Calculated results with some random noise added

| formula | space group | case | method | result |
|---|---|---|---|---|
| zinc-blende ZnS | F-43m, #216 | migration of the Co interstitial, q = +2, unpaired electrons: 3 | approximate DFT-r2SCAN | 3D migration energy barrier Em 0.78 eV |
| corundum (Al2O3) | - | pair made of an interstitial H atom and a Hf-on-Al substitution | approximate DFT-HSE06 | binding energy Eb for Hf_Al^0 + H_i^-1 ⇌ (Hf_Al–H_i)^-1 (positive = bound) 1.74 eV |
| ZnGaInO4 | P2/m, #10 | pair made of a Sn-on-In substitution and an Al-on-Ga substitution, an ordered alloy | approximate DFT-HSE06 | binding energy Eb for neutral pair from neutral constituents (positive = bound) 0.5 eV |
| wurtzite GaN | P63mc | Mg on Ga's site next to Zn on Ga's site | approximate DFT-HSE06 | binding energy Eb for neutral pair from neutral constituents (positive = bound) -0.01 eV |
| monoclinic ZrO2 | P21/c, #14 | migration of the N interstitial, q = +3 | approximate DFT-r2SCAN | migration energy barrier Em parallel to the (1 0 0) plane 1.66 eV |
| MgO | Fm-3m | F on O's site next to Sc on Mg's site | approximate DFT-HSE06 | binding energy Eb for neutral pair from neutral constituents (positive = bound) -0.08 eV |
| cubic ZnTe | - | pair made of an interstitial H atom and a Zn vacancy | approximate DFT-HSE06 | binding energy Eb for neutral pair from neutral constituents (positive = bound) 2.06 eV |
| c-BN | - | pair made of an interstitial H atom and a Be-on-B substitution | approximate DFT-HSE06 | binding energy Eb for Fermi level at the conduction band minimum (positive = bound) -0.45 eV |
| zinc-blende InP | F-43m, #216 | pair made of an interstitial H atom and a N-on-P substitution | approximate DFT-HSE06 | binding energy Eb for Fermi level at the conduction band minimum (positive = bound) 1.36 eV |
| α-quartz SiO2 | - | pair made of a native O interstitial and a native O interstitial | approximate DFT-HSE06 | binding energy Eb for O_i^-1 + O_i^0 ⇌ (O_i–O_i)^-1 (positive = bound) 1.69 eV |
| polar orthorhombic HfO2 | Pca21, #29 | migration of the P interstitial, q = +5 | approximate DFT-HSE06 | migration energy barrier along the [0 0 1] direction 1.68 eV |